Rough figures, taken from calculations and perturbed at random.

Here the ΦBn shift for the P dopant occupying void site 3, surrounded by 4 Ti and 4 Si atoms, in the film of amorphous-Ti0.50Si0.50-on-Si contact sample 17 is given by approximate r2SCAN (Ansatz, on VASP's structure) as -0.02 eV.
Turning to B substituting for Ge in the amorphous layer at the Ti0.50(Si,Ge)0.50/Si0.5Ge0.5 interface (site 3, coordinated by 4 Ti and 3 Si, wide sample 3), the approximate r2SCAN (VASP, relaxed, k points: 3) ΦBn shift amounts to -0.09 eV.
Entry for a-Ti0.50Si0.50/Si contact sample #6 with Si-site Ga in the film (site #1, neighbors 2 × Ti, 4 × Si): approximate r2SCAN (VASP, unrelaxed) ΦBn shift = 0.12 eV.
Within approximate r2SCAN (VASP, relaxed), the ΦBn shift for sample 1 of the contact of amorphous Pt0.50Si0.50 on silicon with Si replaced by Se at plane 1, site 1 (4 Si neighbours) comes to -0.4 eV.
The ΦBn shift for Sn for Si in plane 3 (site 1, with 4 Si as neighbours) at a contact of amorphous Mo0.33Si0.67 on Si, sample 2, according to approximate r2SCAN (VASP, unrelaxed, k points: 4, spin orbit: False), is about 0.0 eV.
According to approximate HSE06 + spin-orbit coupling, the ΦBn shift for substitutional In on Si site 1 (2 Ge and 2 Si neighbors) in layer 4 of the a-Ti0.62(Si,Ge)0.38/Si0.5Ge0.5 interface (sample 1) equals 0.53 eV.
In the approximate HSE06 + spin-orbit coupling description of substitutional Sn on Si site 1 (2 Ge and 2 Si neighbors) in layer 3 of the a-Ti0.50(Si,Ge)0.50/Si0.5Ge0.5 interface (sample 15), the ΦBn shift is -0.25 eV.
The approximate r2SCAN (VASP, unrelaxed) value of the ΦBn shift for substitutional As on Si site 1 (3 Ti, 2 Ge and 1 Si neighbors) in plane 1 of the amorphous Ti0.62(Si,Ge)0.38/Si0.5Ge0.5 interface (sample 3) is -0.36 eV.
Method: approximate HSE06 + spin-orbit coupling; property: ΦBn shift; structure: Sb for Si in the film (site 8, with 7 Ti and 1 Si as neighbours) at a contact of amorphous Ti0.50Si0.50 on Si, sample 1; value: about -0.10 eV.
For a system consisting of an amorphous Ti0.50(Si,Ge)0.50 contact on Si0.5Ge0.5 (sample 11) with Al next to 1 Ti, 2 Ge and 1 Si atoms at void site 1 of the film, the approximate r2SCAN (VASP, relaxed) ΦBn shift is -0.09 eV.
Based on approximate r2SCAN (VASP, relaxed), the ΦBn shift for Ga for Si in plane 3 (site 1, with 4 Si as neighbours) at a contact of amorphous Ti0.50Si0.50 on Si, sample 17 is estimated at about 0.4 eV.
The approximate r2SCAN (VASP, relaxed) prediction for the ΦBn shift of Sn for Si in plane 3 (site 3, with 4 Si as neighbours) at a contact of amorphous Co0.50Si0.50 on Si, sample 2 is about 0.12 eV.
For the ΦBn shift of sample 4 of the contact of amorphous Ni0.50Si0.50 on silicon with Si replaced by Sb at plane 3, site 3 (4 Si neighbours), approximate r2SCAN (VASP, unrelaxed) yields about -0.83 eV.
Within approximate HSE06 + spin-orbit coupling, the ΦBn shift for substitutional As on Si site 1 (3 Ge and 1 Si neighbors) in layer 2 of the a-Ni0.50(Si,Ge)0.50/Si0.5Ge0.5 interface (sample 4) comes to about -0.4 eV.
Entry for Sn substituting for Si on the film side of the interface between Si and amorphous Ti0.33Si0.67 (sample 3, site 1, 4-fold coordinated by Si): approximate r2SCAN (VASP, relaxed) ΦBn shift = about 0.09 eV.
Based on approximate r2SCAN (VASP, relaxed), the ΦBn shift for sample 1 of the contact of amorphous Zr0.50Si0.50 on silicon with Si replaced by As at plane 4, site 1 (4 Si neighbours) is estimated at -0.89 eV.
Using approximate r2SCAN (VASP, relaxed), we find that the ΦBn shift for B substituting for Ge in plane 2 (site 3, 1 Ge and 3 Si neighbors) at the a-Ti0.33(Si,Ge)0.67/Si0.5Ge0.5 interface, sample 1 is about 0.5 eV.
For Sn for Si in plane 2 (site 4, with 2 Ti and 4 Si as neighbours) at a contact of amorphous Ti0.50Si0.50 on Si, sample 9, the ΦBn shift at the approximate HSE06 + spin-orbit coupling level of theory is 0.25 eV.
